crystal & space group & functional & estimated energy band gap [eV] \\
\hline
nickel cobalt sulfide NiCo$_8$S$_8$ & Fm-3m & ML-DFT (r2SCAN) & 0.0 \\
potassium cadmium bismuth chloride KCdBiCl$_6$ & P-31c & ML-r2SCAN+rVV10 & 4.4 \\